Machine-learning estimates, not calculations

half-Heusler LiAlSi(110) covered by tetragonal ZrSiS(001)
functional: ML-r²SCAN+rVV10
remark: this method failed a lab check: work of separation
work of interfacial separation: 0.49 J/m^2

cubic GaAs(110) covered by cubic AlP(100)
functional: ML-r²SCAN+rVV10
work of interfacial separation: 1.03 J/m^2

cubic K₂O(111) covered by cubic Laves phase ZrW₂(100)
functional: ML-r²SCAN+rVV10
remark: this method failed a lab check: work of separation
work of interfacial separation: 1.49 J/m^2

orthorhombic SrSn(111) covered by cubic ZrRu(100)
functional: ML-r²SCAN+rVV10
work of interfacial separation: 3.12 J/m^2

tetragonal Mo₃B₂(100) covered by orthorhombic ScSi(010)
functional: ML-r²SCAN+rVV10
work of interfacial separation: 3.12 J/m^2

Pm-3m ScPt(110) on Pnma Nb2C(100)
functional: ML-r²SCAN+rVV10
work of interfacial separation: 2.76 J/m^2

I4/mmm Ca4As2O(001) on I4/mmm Rb2CaH4(001)
functional: ML-r²SCAN+rVV10
work of interfacial separation: 0.7 J/m^2

Pm-3m MgPd(110) on F-43m TaRuSb(110)
functional: ML-r²SCAN+rVV10
remark: this method failed a lab check: work of separation
work of interfacial separation: 2.98 J/m^2

Cmcm ZrSi2(021) on Pm-3m YbIn(100)
functional: ML-r²SCAN+rVV10
work of interfacial separation: 2.21 J/m^2

orthorhombic Pb₂OClF(010) covered by orthorhombic PbZrO₃(001)
functional: ML-r²SCAN+rVV10
work of interfacial separation: 0.64 J/m^2

hcp Os(0001) covered by hexagonal AuSn(101̄1)
functional: ML-r²SCAN+rVV10
work of interfacial separation: 2.95 J/m^2

cubic YSb(100) covered by hexagonal AlB₂(101̄2)
functional: ML-r²SCAN+rVV10
work of interfacial separation: 1.39 J/m^2

δ-MoN-type MoN(101̄0) with a Pt(111) overlayer
functional: ML-r²SCAN+rVV10
remark: this method has passed no lab check, and failed one on pairs that react
work of separation (WoS): 2.66 J/m^2

CuPd(110) on LiYF4(112) (scheelite structure)
functional: ML-r²SCAN+rVV10
remark: this method failed a lab check: a work of adhesion's change between two substrates
work of separation (WoS): 0.5 J/m^2

ZrO₂(210) (polar orthorhombic hafnia type) with a Zn(0001) overlayer
functional: ML-r²SCAN+rVV10
remark: this method failed a lab check: a work of adhesion's change between two substrates
work of separation (WoS): 0.84 J/m^2

Al-terminated 211 MAX-type Ti₂AlN(0001) with a Ce(001) overlayer
functional: ML-r²SCAN+rVV10
remark: this method has passed no lab check, and failed one on pairs that react
work of separation (WoS): 2.43 J/m^2